* cobalt scandium vanadium nitride CoSc₂VN₄ (P2₁/c): ML-r2SCAN bulk modulus 218 GPa
* zinc cerium osmium nitride Zn₈Ce₇OsN₁₆ (P1̄): ML-r2SCANh estimated band gap 1.17 eV
* hexagonal Hf (101̄0)/cubic ZnS (110): ML-r2SCAN+rVV10 with HSE06 band edges (remark: this method failed a lab check) electron barrier 0.98 eV
* niobium beryllium germanide Nb₂BeGe (P2₁/m), (001) slab: ML-r2SCAN work function 3.76 eV
* Y2CoSb3 (Cmmm): ML-PBEsol phonon-limited resistivity at 300 K 36.2 μΩ cm
* Cu₃Au (111)/1L SnO junction: ML-r2SCAN+rVV10 unrelaxed work of separation 1.19 J/m²
* AlZn3GaCu4 (Fm-3m): ML-r2SCAN formation energy -0.07 eV/atom
* NaCaAlTeO₆ (P2₁): ML-r2SCAN (remark: without LO-TO splitting) highest zone-center phonon frequency 822 cm-1
* amorphous Si₀.₀₇B₀.₁₃P₀.₈: ML-r2SCAN (remark: a learned potential made the glass) density 3.19 g/cm³
* largely disordered Cd3Zr on amorphous Al2O3: ML-r2SCAN (remark: a learned potential made the glass) unrelaxed work of separation 1.64 J/m²
* Li₂EuSiSe₄ (I4̄2m): ML-r2SCAN formation energy -1.39 eV/atom
* hafnium zirconium ruthenium telluride HfZrRu₂Te₂ (P4̄m2): ML-r2SCAN electronic permittivity 16.2
* Li₂Ca₂Si₅O₁₃ (P1̄): ML-r2SCAN hole mass 14.0 m_e
* ZrAu₃ intermetallic (Pmmn): ML-r2SCAN phonon-limited resistivity at 300 K 24.8 μΩ cm
* VSeCl (C2/m), (010) slab, from the bulk band edges: ML-HSE06 ionization energy 6.36 eV
* Li2Ag4Te2Se (P-3m1), Ag vacancy, in the growth that favours it most: ML-r2SCAN+rVV10 with HSE06 band edges (remark: further charges may be stable) formation energy with Fermi level in mid gap -0.12 eV
* germanium monoselenide (Pnma), (100) slab, from the bulk band edges: ML-HSE06 ionization energy 5.01 eV
* hexagonal PrBr₃ (101̄0)/rhombohedral B₆As (101̄1) stack: ML-r2SCAN+rVV10 with HSE06 band edges (remark: 4f levels left out) valence offset (film less substrate) -0.93 eV
* scandium(III) oxide (Ia3̄), Zr-for-Sc substitution: ML-HSE06 (remark: further charges may be stable) transition level above valence band (+1/0) 5.06 eV
* B2 rubidium fluoride: ML-r2SCAN hole mass 2.95 m_e
* La₃Ti₂Ni₄Pd intermetallic (Cmcm): ML-r2SCAN+rVV10 formation energy -0.34 eV/atom
* sodium dimolybdate (C2): ML-r2SCANh static dielectric constant 8.5
* potassium silver technetium oxide KAgTc₂O₆ (P4/mmm): ML-HSE06 estimated band gap 0.00 eV
* Mg₂In₃Bi intermetallic (P1̄): ML-r2SCAN plasma frequency 5.73 eV